Rough figures, taken from calculations and perturbed at random

monoclinic HfO2 in P21/c, tin at a hafnium site next to a V_Hf vacancy
functional: approximate HSE06
remark: some electrons of Sn_Hf–v_Hf(-6) may be the host's own; Sn_Hf–v_Hf(-6) may not be converged; Sn_Hf–v_Hf can rearrange into a lower defect; the host may rearrange around Sn_Hf–v_Hf(-6); v_Hf(-4) may not be converged
energy gain upon Sn_Hf(-2) + v_Hf(-4) → Sn_Hf–v_Hf(-6): -0.78 eV